Machine-learning estimates.

With ML-r2SCAN+rVV10 with HSE06 band edges, we obtain for interstitial H in AgGaP2Se6 [P-31c] (in the growth that favours it most) (remark: further charges may be stable) a midgap formation energy of 1.26 eV. Calculations on a substitutional Y impurity at the Ti site in zinc metatitanate [R3c] with an ML model of the study of a defect (r2SCAN, against HSE06's band edges, with one trapped carrier's self-interaction removed) (remark: further charges may be stable) yield an energy of formation of the defect with the Fermi energy at the gap centre, in the growth limit that favours it of 1.01 eV. With ML-r2SCAN with HSE06 band edges, we obtain for a substitutional Sb impurity at the Se site in GeIrSe [P2₁] (in the growth that favours it most) (remark: further charges may be stable) a midgap formation energy of 0.74 eV. Calculations on a substitutional Mg impurity at the Al site in ordered AlSb₀.₈₇₅P₀.₁₂₅ [F4̄3m] (in the growth that favours it most) with ML-r2SCAN+rVV10 with HSE06 band edges (remark: further charges may be stable) yield a midgap formation energy of 0.43 eV. With ML-r2SCAN with HSE06 band edges, we obtain for a substitutional Sb impurity at the Sn site in Cu₂CdSnSe₂S₂ [C2] (in the growth that favours it most) (remark: further charges may be stable) a midgap formation energy of 0.73 eV. With an ML model of the study of a defect (r2SCAN, against HSE06's band edges), we obtain for a Be interstitial in gallium(III) nitride [P6₃mc] (remark: further charges may be stable) an energy of formation of the defect with the Fermi energy at the gap centre, in the growth limit that favours it of 2.27 eV. With ML-r2SCAN with HSE06 band edges, we obtain for an O-site vacancy in magnesium cadmium oxide Mg₂CdO₃ [I4/mmm] (in the growth that favours it most) (remark: further charges may be stable) a midgap formation energy of 1.18 eV. With ML-r2SCAN with HSE06 band edges, we obtain for a substitutional Sb impurity at the Se site in cadmium beryllium selenide CdBeSe₂ [Pna2₁] (in the growth that favours it most) (remark: further charges may be stable) a midgap formation energy of 1.27 eV. With ML-r2SCAN with HSE06 band edges, we obtain for a P-site vacancy in indium gallium phosphide In₂GaP₃ [I4̄m2] (in the growth that favours it most) (remark: further charges may be stable) a midgap formation energy of 1.74 eV. With ML-r2SCAN with HSE06 band edges, we obtain for a S-site vacancy in Ga₂Ge₅Te₄S₉ [R3c] (in the growth that favours it most) (remark: further charges may be stable) a midgap formation energy of 0.97 eV. With ML-r2SCAN with HSE06 band edges, we obtain for a substitutional Sb impurity at the Sn site in sodium chromium tin selenide Na₂Cr₂SnSe₆ [C2/m] (in the growth that favours it most) (remark: further charges may be stable) a midgap formation energy of 0.26 eV. With ML-r2SCAN with HSE06 band edges, we obtain for a substitutional Ir impurity at the Si site in Ba₂Si₅N₈ [Pmn2₁] (in the growth that favours it most) (remark: further charges may be stable) a midgap formation energy of 4.51 eV. With an ML model of the study of a defect (r2SCAN+rVV10, against HSE06's band edges), we obtain for a H interstitial in ordered Mg₀.₂Hg₀.₈Te [I4̄m2] (remark: further charges may be stable) an energy of formation of the defect with the Fermi energy at the gap centre, in the growth limit that favours it of 1.30 eV. Calculations on a substitutional Si impurity at the P site in Al₆AsP₅ [Cm] with an ML model of the study of a defect (r2SCAN+rVV10, against HSE06's band edges) (remark: further charges may be stable) yield an energy of formation of the defect with the Fermi energy at the gap centre, in the growth limit that favours it of 1.13 eV. Calculations on a substitutional Co impurity at the Ni site in praseodymium magnesium nickel oxide Pr₂MgNiO₆ [C2] (in the growth that favours it most) with ML-r2SCAN with HSE06 band edges (remark: further charges may be stable) yield a midgap formation energy of 0.11 eV. With ML-r2SCAN with HSE06 band edges, we obtain for a substitutional Pt impurity at the Al site in ordered Al₂CSe₀.₅S₀.₅ [I4̄] (in the growth that favours it most) (remark: further charges may be stable) a midgap formation energy of 4.61 eV. Calculations on a substitutional Mg impurity at the Eu site in RbEuPO₄ [Pnma] (in the growth that favours it most) with ML-r2SCAN with HSE06 band edges (remark: further charges may be stable) yield a midgap formation energy of 1.16 eV. Calculations on a S-site vacancy in Y₂As₂S₆ [P2₁/c] (in the growth that favours it most) with ML-r2SCAN with HSE06 band edges (remark: further charges may be stable) yield a midgap formation energy of 1.18 eV. With ML-r2SCAN with HSE06 band edges, we obtain for a substitutional O impurity at the As site in SrZnAsF [P4/nmm] (in the growth that favours it most) (remark: further charges may be stable) a midgap formation energy of 1.88 eV. With ML-r2SCAN+rVV10 with HSE06 band edges, we obtain for a Te-site vacancy in AgCuCdSiTe₄ [Amm2] (in the growth that favours it most) (remark: further charges may be stable) a midgap formation energy of 2.03 eV. With ML-r2SCAN with HSE06 band edges, we obtain for a substitutional Sc impurity at the Si site in Cd₆Si₃Sn₃GeP₁₄ [P4₂/mmc] (in the growth that favours it most) (remark: further charges may be stable) a midgap formation energy of 1.68 eV. With an ML model of the study of a defect (r2SCAN, against HSE06's band edges), we obtain for an I interstitial in yttrium gallium oxide YGaO₃ [Pnma] (remark: further charges may be stable) an energy of formation of the defect with the Fermi energy at the gap centre, in the growth limit that favours it of 8.67 eV. Calculations on interstitial Cu in In7GaP8 [F-43m] with an ML model of the study of a defect (r2SCAN+rVV10, against HSE06's band edges) (remark: further charges may be stable) yield an energy of formation of the defect with the Fermi energy at the gap centre, in the growth limit that favours it of 1.08 eV. With ML-r2SCAN with HSE06 band edges, we obtain for Zn vacancy in ZnZrSe3 [I4/mcm] (in the growth that favours it most) (remark: further charges may be stable) a midgap formation energy of 0.83 eV. With ML-r2SCAN+rVV10 with HSE06 band edges, we obtain for an As-site vacancy in SiAs₄Se₇ [P3̄m1] (in the growth that favours it most) (remark: further charges may be stable) a midgap formation energy of -0.66 eV. With ML-r2SCAN with HSE06 band edges, we obtain for a substitutional Nd impurity at the Sr site in barium strontium fluoride BaSr₂F₆ [I4/mmm] (in the growth that favours it most) (remark: further charges may be stable) a midgap formation energy of -2.61 eV. Calculations on antisite Ag on the In sublattice in silver indium diselenide [I4̄2d] (in the growth that favours it most) with ML-r2SCAN with HSE06 band edges (remark: further charges may be stable) yield a midgap formation energy of 1.05 eV. With ML-r2SCAN with HSE06 band edges, we obtain for a substitutional Ni impurity at the Ta site in ordered LiTa₀.₇₅Nb₀.₂₅O₃ [R3] (in the growth that favours it most) (remark: further charges may be stable) a midgap formation energy of 1.78 eV. With ML-r2SCAN with HSE06 band edges, we obtain for antisite S on the H sublattice in potassium thiobenzoate [C2/c] (in the growth that favours it most) (remark: further charges may be stable) a midgap formation energy of 1.48 eV. Calculations on a native Ta interstitial in trirutile copper(II) tantalate (in the growth that favours it most) with ML-r2SCAN with HSE06 band edges (remark: further charges may be stable) yield a midgap formation energy of 1.30 eV. Calculations on Ba on Be's site in Ba2BeBiSb [Cmc21] (in the growth that favours it most) with ML-r2SCAN+rVV10 with HSE06 band edges (remark: further charges may be stable) yield a midgap formation energy of 1.79 eV. Calculations on Tm on Ca's site in CaSc2S4 [Pnma] (in the growth that favours it most) with ML-r2SCAN with HSE06 band edges (remark: further charges may be stable) yield a midgap formation energy of -0.62 eV.